Machine-learning estimates for real and hypothetical materials:

[ML-r2SCAN+rVV10] ordered CuAlTe₁.₅S₀.₅ [C2, #5] (remark: without LO-TO splitting): highest-frequency Γ mode without LO–TO splitting = 396 cm⁻¹
[ML-r2SCAN+rVV10] CsMgScS₃ [Cmcm, #63] (remark: without LO-TO splitting): highest-frequency Γ mode without LO–TO splitting = 406 cm⁻¹
[ML-r2SCAN] Hg₃OI₄ [P2₁3, #198] (remark: without LO-TO splitting): highest-frequency Γ mode without LO–TO splitting = 527 cm⁻¹
[ML-r2SCAN] PtGa5 [I4/mcm] (remark: without LO-TO splitting): highest-frequency Γ mode without LO–TO splitting = 257 cm⁻¹
[ML-r2SCAN+U] KNi₅HgF₁₃ [R3, #146] (remark: without LO-TO splitting): highest-frequency Γ mode without LO–TO splitting = 492 cm⁻¹
[ML-HSE06] Na₂Ca₃Br₈ [R3̄m, #166] (remark: without LO-TO splitting): highest-frequency Γ mode without LO–TO splitting = 231 cm⁻¹
[ML-r2SCAN] Mn2CoCr3S8 [R-3m] (remark: without LO-TO splitting): highest-frequency Γ mode without LO–TO splitting = 375 cm⁻¹
[ML-r2SCANh] C₄H₁₃GaN₂ [P1̄, #2] (remark: without LO-TO splitting): highest-frequency Γ mode without LO–TO splitting = 3290 cm⁻¹